Predictions of a model fitted to DFT for known or invented materials.

amorphous (ZrO2)0.587(La2O3)0.198(TiO2)0.216 by ML-r²SCAN+rVV10 (remark: a learned potential made the glass) → Young's modulus 111 GPa
hexagonal NdRuC2 (space group P63/mcm, no. 193) by ML-r2SCAN → shear modulus 80 GPa
cubic LiAuZn2 (space group Fm-3m, no. 225) by ML-r2SCAN → bulk modulus 94 GPa
monoclinic Ti3Sc2Mo (40-1) surface (space group C2/m, no. 12) by ML-r2SCAN → work function 3.4 eV
orthorhombic Fe2Sc2SiSb6 (space group Cmmm, no. 65) by ML-PBEsol → shear modulus 46 GPa
orthorhombic BeSiN2 (beryllium silicon nitride) (space group Pna21, no. 33) by ML-r2SCAN → mean electron mass 0.5 electron masses
P4/nmm BiOI(001) on I4/mmm Ba3In2O6(001) by ML-r²SCAN+rVV10 (remark: this method failed a lab check) → work of separation 0.3 J/m²
orthorhombic CsCu3I4 (120) surface (space group Pmn21, no. 31) by ML-r2SCAN → surface energy 0.1 J/m²
amorphous SiO2/HfO2 stack with an oxide layer whose cations are 75% sodium and 25% beryllium by ML-r2SCAN (remark: a learned potential made the glass; this method failed a lab check; the HfO2 is largely crystalline) → threshold shift -1.32 V
GaN covered by a-As0.5Si0.5O1.64N0.41 by ML-r²SCAN with hybrid band edges (remark: a learned potential made the glass; this method failed a lab check) → electron barrier 2.5 eV
stack of two V2O5 monolayers by ML-r²SCAN+rVV10 (remark: this method failed a lab check) → work of separation 0.43 J/m²
LaAl0.5Sc0.5O3/KNbO3 heterojunction, (001) orientation, at the in-plane lattice constant of CaSnO3 by an ML model of a dielectric-dependent hybrid + SOC (remark: this method failed a lab check) → hole barrier from the first layer into the second -0.1 eV
orthorhombic ordered Hg0.2Zn0.8Te (space group Cmc21, no. 36) by ML-r²SCAN+rVV10 → mean electron mass 0.10 electron masses
orthorhombic CaTi (space group Pbcm, no. 57) by ML-r2SCAN → plasma frequency 1.6 eV
Ni3B(011)/MgBe2N2(0001) stack by ML-r²SCAN+rVV10 with HSE06 band edges (remark: this method failed a lab check) → electron barrier 3.6 eV
monoclinic Y4Cl5C18 (010) surface (space group C2/m, no. 12) by ML-r2SCAN → work function 3.7 eV
YTe/BP(001) contact by ML-r²SCAN with HSE06 band edges (remark: this method failed a lab check) → electron barrier 1.1 eV
LaOF(001)/ZnSe(100), lattice match 2 by ML-r²SCAN+rVV10 with HSE06 band edges → valence offset (film less substrate) -1.8 eV
orthorhombic Li2SiTe3 (space group Cmc21, no. 36), La interstitial defect by an ML model of the study of a defect (r²SCAN, against HSE06's band edges) (remark: further charges may be stable) → defect's formation energy in mid-gap, under the growth that favours it 3.0 eV
tetragonal Ca2PtGe2Si (space group P4/mmm, no. 123) by ML-r2SCAN → plasma frequency 4.1 eV
Al0.25Ga0.75As0.5P0.5/In0.375Al0.625As0.125P0.875 heterojunction, (001) orientation, at the in-plane lattice constant of GaAs by ML-HSE06 + SOC (remark: this method failed a lab check) → hole barrier from the first layer into the second 0.4 eV
W2B(001)/CdO(100) stack, lattice match 2 by ML-r²SCAN+rVV10 with HSE06 band edges (remark: this method failed a lab check) → electron barrier -1.1 eV
Cu(001) on NiSi(011) (MnP type) by ML-r²SCAN+rVV10 (remark: this method failed a lab check) → work of separation 3.1 J/m²
orthorhombic ordered Hg0.25Cd0.75S (010) surface (space group Pmn21, no. 31) by ML-r2SCAN → ionization potential 6.1 eV
cubic SrSe (strontium selenide) (space group Fm-3m, no. 225), substitutional Sb impurity at the Se site by ML-HSE06 (remark: further charges may be stable) → transition level above valence band (0/-1) 1.4 eV
amorphous Si0.83Zr0.17O1.714N0.19 by ML-r²SCAN+rVV10 (remark: a learned potential made the glass) → density 2.8 g/cm³
monoclinic RbH2PO4·H2O (space group P21/c, no. 14) by ML-r2SCAN → hole mass 24 m_e
TlMgBr3 (space group Cmcm), (130) surface by ML-r2SCAN → surface energy 0.2 J/m²
tetragonal Na2MgSiO4 (space group I-4, no. 82), neutral O vacancy, in the oxygen-rich limit by ML-HSE06 → defect formation energy 6.0 eV
Ca3MgO4 (space group P4/mmm) by ML-r2SCAN → mean electron mass 0.6 electron masses
monoclinic ZnZrNb2O8 (space group P2, no. 3), substitutional Al impurity at the Zn site, in the growth limit that most favours this defect by ML-r²SCAN with HSE06 band edges (remark: further charges may be stable) → formation energy with Fermi level in mid gap -1.0 eV
single-layer MoS2 covered by a-Zr0.8Fe0.2O1.9 by ML-r²SCAN with hybrid band edges (remark: a learned potential made the glass; this method failed a lab check) → electron barrier 1.7 eV